ML-r²SCAN+rVV10 gives Cd5CaSe6 in C2/m a minimum lattice thermal conductivity of 0.573 W/(m K).
ML-r²SCAN+rVV10 shifted to the HSE06 gap predicts that Cs2Rb6Zn3CdBr16 in P-1 has a birefringence at 589 nm of 0.0131.